Approximate values from a learned model for possibly hypothetical materials (not first-principles results)

- La₂FeRhTe₆ in P2₁/c, Rh_La + La_Rh antisite pair, charge: 0: ML-r2SCAN meta-GGA energy cost of swapping two nearby atoms 2.78 eV
- monolayer PdS2 on NbC(100): ML-r²SCAN+rVV10 unrelaxed work of separation W_sep 0.99 J/m²